ML estimates for real and hypothetical materials (not calculations)

compound	space group	system	functional	remark	result
ZnO	P6_3mc	substitutional silicon on the oxygen site (Si_O)	an ML model of the study of a defect (r²SCAN, against HSE06's band edges)	further charges may be stable	defect formation energy E_f (E_F at midgap, most favorable chemical potentials) 3.7 eV
BaGeO3	P212121	Sb on Ge's site, in the growth that favours it most	ML-r²SCAN with HSE06 band edges	further charges may be stable	formation energy for E_F in the middle of the band gap 0.9 eV
C10H10O6	P-1	substitutional nitrogen on the carbon site (N_C), in the growth that favours it most	ML-r²SCAN with HSE06 band edges	further charges may be stable	formation energy for E_F in the middle of the band gap 1.7 eV
CsBeTaO4	I-4	substitutional vanadium on the beryllium site	an ML model of the study of a defect (r²SCAN, against HSE06's band edges, with one trapped carrier's self-interaction removed)	further charges may be stable	defect formation energy E_f (E_F at midgap, most favorable chemical potentials) 0.3 eV
SiO2	C2/c	substitutional nitrogen on the oxygen site (N_O)	an ML model of the study of a defect (r²SCAN, against HSE06's band edges)	further charges may be stable	defect formation energy E_f (E_F at midgap, most favorable chemical potentials) 2.3 eV
Ag2CdSnSeS3	Cm	substitutional nickel on the silver site (Ni_Ag), in the growth that favours it most	ML-r²SCAN+rVV10 with HSE06 band edges	further charges may be stable	formation energy for E_F in the middle of the band gap 0.7 eV
SrSb2F12	P-1	interstitial Zr, in the growth that favours it most	ML-r²SCAN+rVV10 with HSE06 band edges	further charges may be stable	formation energy for E_F in the middle of the band gap 1.0 eV
ordered AgIn0.5Ga0.5Te2	I-4	substitutional tin on the gallium site (Sn_Ga), in the growth that favours it most	ML-r²SCAN+rVV10 with HSE06 band edges	further charges may be stable	formation energy for E_F in the middle of the band gap 0.6 eV
Ni2Te3O8	C2/c	substitutional nitrogen on the oxygen site (N_O), in the growth that favours it most	ML-r²SCAN with HSE06 band edges	further charges may be stable	formation energy for E_F in the middle of the band gap 2.9 eV
Rb2AgNbS4	Fddd	manganese at an interstitial site (Mn_i), in the growth that favours it most	ML-r²SCAN+rVV10 with HSE06 band edges	further charges may be stable	formation energy for E_F in the middle of the band gap 1.8 eV
Sr3Ti2O7	I4/mmm	substitutional copper on the titanium site (Cu_Ti)	an ML model of the study of a defect (r²SCAN, against HSE06's band edges, with one trapped carrier's self-interaction removed)	further charges may be stable	defect formation energy E_f (E_F at midgap, most favorable chemical potentials) 0.5 eV
ordered Hf0.5Zr0.5O2	P-1	substitutional tungsten on the hafnium site (W_Hf), in the growth that favours it most	ML-r²SCAN with HSE06 band edges	further charges may be stable	formation energy for E_F in the middle of the band gap 0.3 eV
ordered Ba0.5Sr0.5Ta2N4	Cmcm	substitutional tungsten on the tantalum site (W_Ta), in the growth that favours it most	ML-r²SCAN with HSE06 band edges	further charges may be stable	formation energy for E_F in the middle of the band gap -0.2 eV
ordered MgSiAs1.5P0.5	C2	substitutional gallium on the silicon site (Ga_Si)	an ML model of the study of a defect (r²SCAN, against HSE06's band edges)	further charges may be stable	defect formation energy E_f (E_F at midgap, most favorable chemical potentials) 0.5 eV
RbGd2PaH3N3	Pmm2	phosphorus at an interstitial site (P_i)	an ML model of the study of a defect (r²SCAN, against HSE06's band edges)	further charges may be stable	defect formation energy E_f (E_F at midgap, most favorable chemical potentials) 3.3 eV
Y3Al5O12	Ia-3d	Al vacancy, in the growth that favours it most	ML-r²SCAN with HSE06 band edges	further charges may be stable	formation energy for E_F in the middle of the band gap 3.0 eV
RaTe3	P-421m	K on Ra's site	an ML model of the study of a defect (r²SCAN+rVV10, against HSE06's band edges, with one trapped carrier's self-interaction removed)	further charges may be stable	defect formation energy E_f (E_F at midgap, most favorable chemical potentials) 0.1 eV
ordered Ga0.5Al0.5As	I-42d	hydrogen at an interstitial site (H_i), in the growth that favours it most	ML-r²SCAN with HSE06 band edges	further charges may be stable	formation energy for E_F in the middle of the band gap 2.0 eV
Si	Fd-3m	interstitial Ru, in the growth that favours it most	ML-r²SCAN with HSE06 band edges	further charges may be stable	formation energy for E_F in the middle of the band gap 3.1 eV
Cs3Bi2Cl9	P-3m1	Ga on Bi's site, in the growth that favours it most	ML-r²SCAN+rVV10 with HSE06 band edges	further charges may be stable	formation energy for E_F in the middle of the band gap 0.6 eV
K2Zn2Al7P9	Imm2	Al on K's site, in the growth that favours it most	ML-r²SCAN+rVV10 with HSE06 band edges	further charges may be stable	formation energy for E_F in the middle of the band gap 2.2 eV
Ba2ReF8	C2/m	fluorine vacancy (V_F), in the growth that favours it most	ML-r²SCAN with HSE06 band edges	further charges may be stable	formation energy for E_F in the middle of the band gap 1.4 eV
CaMgSi2O6	C2/c	substitutional fluorine on the oxygen site (F_O), in the growth that favours it most	ML-r²SCAN with HSE06 band edges	further charges may be stable	formation energy for E_F in the middle of the band gap 0.3 eV
Cu2HgSiTe2S2	C2	substitutional nitrogen on the tellurium site (N_Te), in the growth that favours it most	ML-r²SCAN with HSE06 band edges	further charges may be stable	formation energy for E_F in the middle of the band gap 3.2 eV
Hf3GeO8	P-43m	potassium at an interstitial site (K_i)	an ML model of the study of a defect (r²SCAN, against HSE06's band edges)	further charges may be stable	defect formation energy E_f (E_F at midgap, most favorable chemical potentials) 8.2 eV
antiperovskite Sr3GeO	Pnma	substitutional bismuth on the strontium site (Bi_Sr), in the growth that favours it most	ML-r²SCAN+rVV10 with HSE06 band edges	further charges may be stable	formation energy for E_F in the middle of the band gap 2.4 eV
CsAg5Te3	P4_2/mnm	substitutional palladium on the tellurium site (Pd_Te), in the growth that favours it most	ML-r²SCAN+rVV10 with HSE06 band edges	further charges may be stable	formation energy for E_F in the middle of the band gap 1.7 eV
Cu6NbVTe8	P-42m	substitutional molybdenum on the vanadium site (Mo_V), in the growth that favours it most	ML-r²SCAN+rVV10 with HSE06 band edges	further charges may be stable	formation energy for E_F in the middle of the band gap 0.3 eV
CaGeO3	C2/c	interstitial Ca, in the growth that favours it most	ML-r²SCAN with HSE06 band edges	further charges may be stable	formation energy for E_F in the middle of the band gap 1.2 eV
CuScO2	R-3m	Pm on Sc's site, in the growth that favours it most	ML-r²SCAN with HSE06 band edges	further charges may be stable	formation energy for E_F in the middle of the band gap 0.7 eV
GeS2	I-42d	hydrogen at an interstitial site (H_i), in the growth that favours it most	ML-r²SCAN with HSE06 band edges	further charges may be stable	formation energy for E_F in the middle of the band gap 1.4 eV
SrTiSiO5	C2/c	substitutional phosphorus on the silicon site (P_Si), in the growth that favours it most	ML-r²SCAN with HSE06 band edges	further charges may be stable	formation energy for E_F in the middle of the band gap -1.5 eV